None of the values below was calculated or measured; each is a machine-learned estimate of what the named method would yield. Some random noise has been added.

The estimated HSE06 result for the binding energy (separated minus paired, all defects neutral) of the Ti interstitial next to the S interstitial in InGaZnO4 is 3.4 eV.
Note on substitutional Te on the Se site directly beside the Ru_i defect in bulk 2H-WSe2: neutral-pair binding energy (positive when the pair is more stable than its separate neutral parts) with estimated HSE06 is 0.4 eV.
Checked the estimated HSE06 neutral-pair binding energy for an adsorbed Au atom adjacent to substitutional H on the S site in monolayer WS2 and got 1.5 eV.
The predicted bulk-to-interface transfer energy (dopant energy at the best interface site minus that in the semiconductor) for the Na interstitial at the interface between V3Si and SiGe(001) (remark: an idealized interface), using estimated r2SCAN, is about -0.61 eV.
In the estimated HSE06 description of the F_Si substitutional defect next to O at an interstitial site in SiGe (remark: all defects neutral), the defect-defect binding energy is about 1.7 eV.
Density functional theory with estimated r2SCAN+rVV10 puts the work of separation (relaxed, with the impurity staying on whichever surface gives the lower energy) for C-ended ζ-Fe2N-type W2C(110) coated with Ru(0001), with 5.8 F atoms per square nanometre at the boundary (remark: this method has passed no lab check, and failed one on pairs that react) at about 1.3 J/m2.
For the Sn(100)/RuSi(110) (caesium chloride structure) junction incorporating H at an areal density of 7.0 nm^-2 (remark: not checked against measurements), the estimated r2SCAN interfacial work of separation (both surfaces relaxed, impurity retained by the one that binds it more strongly) is about 0.6 J/m2.
